Estimates for ideal, clean interfaces

surrogate r2SCAN+rVV10 run on film of LaMg(110) on MnIr(110) finished: work of separation = 3.16 J/m²
surrogate r2SCAN+rVV10 run on film of cubic CdSe(100) on SrAgP(10-10) finished: work of separation = 1.38 J/m²
surrogate r2SCAN+rVV10 run on film of Ir(110) on ZrN(100) finished: work of separation = 3.66 J/m²
surrogate r2SCAN+rVV10 run on Ce(001) in contact with Al2O3(0001) (corundum structure) (remark: this method failed a lab check: a work of adhesion's change between two substrates) finished: work of separation = 1.87 J/m²
surrogate r2SCAN+rVV10 run on film of Cs2SnCl6(110) on Bi4Ge3O12(110) finished: work of separation = 0.33 J/m²
surrogate r2SCAN+rVV10 run on film of ScAlN2(110) [wurtzite (10-10)] on IrAs3(110) finished: work of separation = 1.52 J/m²
surrogate r2SCAN+rVV10 run on I4/mmm SrGa4(101) on P63/mmc Sm(0001) finished: work of separation = 2.24 J/m²
surrogate r2SCAN+rVV10 run on film of W2C(010) on Ca2Si(001) (remark: this method failed a lab check: work of separation) finished: work of separation = 2.6 J/m²